These calculated values have been blurred a little, so none is exact

rhombohedral LaAlO3 (space group R-3c), Ca on La's site next to N on O's site | approximate HSE06 hybrid DFT | binding energy (positive if they attract) (Ca_La(0) + N_O(+4) → Ca_La–N_O(+4)): 2.28 eV